Machine-learning estimates, not calculations

Compound	Theory	Remark	Work of separation [J/m²]
LuIr₂(100) (Fd-3m)/LaRu₂(100) (Fd-3m)	ML-estimated r2SCAN+rVV10	-	4.5
C(0001) (P6₃/mmc)/W(100) (Im-3m)	ML-estimated r2SCAN+rVV10	-	1.7
Ag(111) on SrSnO3(001) (orthorhombic perovskite structure)	ML-estimated r2SCAN+rVV10	this method failed a lab check: a work of adhesion's change between two substrates	1
FeB(110) (Pnma)/MnPt(001) (P4/mmm)	ML-estimated r2SCAN+rVV10	-	4.2
Cu(111) (Fm-3m)/TmTl(100) (Pm-3m)	ML-estimated r2SCAN+rVV10	-	2.8
P4/nmm SnO(001) on P-43m Cu3VSe4(100)	ML-estimated r2SCAN+rVV10	-	0.7
Ni₃C(10-14) (R-3c)/BaSe(100) (Fm-3m)	ML-estimated r2SCAN+rVV10	this method failed a lab check: work of separation	1.5
CdGeAs₂(110) (I-42d)/ZnSnAs₂(110) (I-42d)	ML-estimated r2SCAN+rVV10	-	1.5
CuTe(001) (Pmmn)/Tc(0001) (P6₃/mmc)	ML-estimated r2SCAN+rVV10	-	1.8
VRh₃(100) (Pm-3m)/ScAl₃(100) (Pm-3m)	ML-estimated r2SCAN+rVV10	-	5
TaNi₂(110) (I4/mmm)/TmMg(100) (Pm-3m)	ML-estimated r2SCAN+rVV10	-	3.5
NbBO₄(110) (I4₁/amd)/RbNdS₂(10-14) (R-3m)	ML-estimated r2SCAN+rVV10	-	0.5